Surrogate-model predictions

{"compound": "4H-SiC", "system": "B on C's site next to interstitial Cr", "method": "surrogate HSE06", "pair binding energy at total charge 0 [eV]": 1.11}